| crystal | symmetry | theory | remark | result |
|---|---|---|---|---|
| PdGa/diamond(001) | - | ML-r²SCAN with HSE06 band edges | this method failed a lab check | φBn 4.61 eV |
| SiMgTiOxNy glass (Si:Mg:Ti = 53:44:3, O:N = 75:25) | - | ML-DFT (r2SCAN) | a learned potential made the glass | predicted band gap Eg including band-tail states 2.87 eV |
| Bi2Se3 monolayer contacted by Ti2CCl2 | - | ML-r²SCAN+rVV10 with HSE06 band edges | this method failed a lab check | φBn -0.57 eV |
| Ge24Se50Si14Te12 glass | - | an ML model of a learned potential | - | density 4.05 g/cm³ |
| CoTlNaBr4 | No. 11 | ML-r²SCAN+U+rVV10 | - | formation energy from the elements -1.03 eV atom⁻¹ |
| SrHfO3/Pb0.5Sr0.5HfO3 heterojunction on SrTiO3(001) | - | an ML model of a dielectric-dependent hybrid + spin-orbit coupling | this method failed a lab check | valence band discontinuity ΔEv (positive if higher in the first layer) -1.22 eV |
| non-crystalline Fe73P8Ta19 | - | ML-DFT (r2SCAN) | a learned potential made the glass; the modulus is about 15% above a fully relaxed glass's | Young's modulus 152 GPa |
| LaHo3SrS7(100) | No. 2 | ML-DFT (r2SCAN) | 4f levels left out | ionization potential 5.20 eV |